# Approximate values from a learned model for possibly hypothetical materials (not simulated directly)

With ML-r2SCAN+rVV10, we obtain for SrYAgTe2S in #2 (remark: without LO-TO splitting) an ω_max(Γ) of 247 cm-1.

Calculations on Cu₀.₇₈N₀.₁₁Si₀.₁₁ glass with ML-DFT-r2SCAN (remark: a learned potential made the glass) yield a formation energy of 0.09 eV per atom.

Calculations on the Fe6Ge2C (2 1 1) surface in #225 with ML-DFT-PBEsol yield a work function Φ of 4.65 eV.

Calculations on diffusion of interstitial S in ordered Hg0.75Zn0.25S in #121 (path: the easiest) with ML-r2SCAN on a learned potential's paths yield an E_m of 0.33 eV.

With ML-DFT-r2SCAN, we obtain for amorphous B51N34C15 at 2.154 g/cm³ (remark: a learned potential made the glass) a static relative permittivity of 7.5.

Calculations on Zr in Al at 500 K with ML-DFT-r2SCAN yield a ΔG_seg (bulk → GB) of -0.45 eV.

Calculations on Ca3Y2Be3Cu2O10 in #57 with ML-DFT-r2SCAN yield an optical dielectric constant calculated with r2SCAN of 4.07.

With ML-DFT-r2SCAN, we obtain for amorphous Ta–Ti–Bi–La–O (14.9 at.% Ta, 8.4 at.% Ti, 5.2 at.% Bi, 3.9 at.% La and 67.6 at.% O) (remark: a learned potential made the glass) a static relative permittivity of 24.0.